F-43m GaP(110) on P63/mmc MoTe2(0001) by ML-r²SCAN+rVV10 (remark: this method failed a lab check) -> ideal work of separation (W_sep) 0.28 J m-2